Estimated by a model fitted to DFT

α-quartz GeO₂, substitutional N impurity at the O site next to a substitutional Mg impurity at the Ge site by estimated HSE06 (remark: shallow levels aren't counted) -> Ec − ε(2+/+) 3.72 eV
rhombohedral LaAlO₃, substitutional Sc impurity at the Al site next to a substitutional Fe impurity at the La site by ML-predicted HSE06 (remark: shallow levels aren't counted) -> Ec − ε(3+/2+) 5.29 eV
GaN, Co interstitial defect next to a substitutional As impurity at the N site by ML-HSE06 (remark: shallow levels aren't counted) -> Ec − ε(3+/2+) 2.76 eV
quartz (SiO₂) in P3₂21, #154, K interstitial defect next to a substitutional Sc impurity at the Si site by ML-estimated HSE06 (remark: shallow levels aren't counted) -> Ec − ε(+/0) 6.97 eV
sapphire (Al₂O₃), substitutional In impurity at the Al site next to a substitutional Fe impurity at the Al site by ML-estimated HSE06 (remark: shallow levels aren't counted) -> Ec − ε(2-/3-) 0.08 eV
beta-Ga₂O₃ in C2/m, #12, substitutional Re impurity at the Ga site next to a substitutional Ge impurity at the Ga site by ML-predicted HSE06 (remark: shallow levels aren't counted) -> Ec − ε(4+/3+) 3.04 eV
3C-SiC in F4̄3m, #216, substitutional Y impurity at the Si site next to a substitutional O impurity at the Si site by ML-HSE06 (remark: shallow levels aren't counted) -> Ec − ε(+/0) 1.11 eV
zinc-blende SiGe, Na interstitial defect next to a Si vacancy defect, an ordered alloy by ML-predicted HSE06 (remark: shallow levels aren't counted) -> Ec − ε(-/2-) 0.41 eV
monoclinic ZrO₂ in P2₁/c, #14, Na interstitial defect next to a substitutional Ge impurity at the Zr site by ML-HSE06 (remark: shallow levels aren't counted) -> Ec − ε(+/-) 1.65 eV
cubic Y₂O₃, O vacancy defect next to a substitutional C impurity at the O site by surrogate HSE06 (remark: shallow levels aren't counted) -> Ec − ε(2+/+) 2.8 eV